ML-r2SCAN with HSE06 band edges predicts that Cu in an interstitial position in hexagonal In<sub>3</sub>PO<sub>4</sub> [P6<sub>3</sub>, no. 173] (in the growth environment that most promotes this defect) (remark: further charges may be stable) has a formation energy at the VBM for charge state +1 of 0.8 eV. ML-DFT-r2SCAN gives monoclinic ordered Hf<sub>0.25</sub>Ti<sub>1.75</sub>As [Pm, no. 6] a −ε′/ε″ (633 nm) of 0.0.